Estimated by a model fitted to DFT

With ML-estimated r2SCAN+rVV10, we obtain for P6/mmm ZrB2 (10-11) on Fm-3m Co2MnSi (110) a work of separation of 3.7 J m-2.